# Approximate values from a learned model for possibly hypothetical materials (not calculations)

Calculations on the TiN(110)/1L-InSe junction with ML-r2SCAN+rVV10 with HSE06 band edges (remark: this method failed a lab check) yield a Schottky barrier to the conduction band of 0.64 eV.
With ML-r2SCAN+rVV10 with HSE06 band edges, we obtain for the Au(110)/1L-BiOCl junction (remark: this method failed a lab check) a Schottky barrier to the conduction band of -0.09 eV.
With ML-r2SCAN+rVV10 with HSE06 band edges, we obtain for the NiAl(110)/1L-Bi2Se3 junction (remark: this method failed a lab check) a Schottky barrier to the conduction band of -0.71 eV.
With ML-r2SCAN+rVV10 with HSE06 band edges, we obtain for monolayer WSSe (S side down) on Al(110) (remark: this method failed a lab check) a Schottky barrier to the conduction band of 0.31 eV.
With ML-r2SCAN+rVV10 with HSE06 band edges, we obtain for monolayer SnSe on NbSe2 (remark: this method failed a lab check) a Schottky barrier to the conduction band of 1.55 eV.
With ML-r2SCAN+rVV10 with HSE06 band edges, we obtain for the Ru(11-20)/1L-PtTe2 junction (remark: this method failed a lab check) a Schottky barrier to the conduction band of 1.21 eV.
Calculations on the Sb(0001)/1L-MoTe2 junction with ML-r2SCAN+rVV10 with HSE06 band edges (remark: this method failed a lab check) yield a Schottky barrier to the conduction band of 0.35 eV.
With ML-r2SCAN+rVV10 with HSE06 band edges, we obtain for the NiTe2/1L-BiOBr junction (remark: this method failed a lab check) a Schottky barrier to the conduction band of -0.15 eV.
With ML-r2SCAN+rVV10 with HSE06 band edges, we obtain for the In(001)/1L-MoSe2 junction (remark: this method failed a lab check) a Schottky barrier to the conduction band of 0.53 eV.
With ML-r2SCAN+rVV10 with HSE06 band edges, we obtain for the Pt(111)/1L-h-BN junction (remark: this method failed a lab check) a Schottky barrier to the conduction band of 3.94 eV.
With ML-r2SCAN+rVV10 with HSE06 band edges, we obtain for the Re(10-10)/1L-InSe junction (remark: this method failed a lab check) a Schottky barrier to the conduction band of 1.05 eV.
With ML-r2SCAN+rVV10 with HSE06 band edges, we obtain for monolayer h-BN on ZrSiTe (remark: this method failed a lab check) a Schottky barrier to the conduction band of 3.74 eV.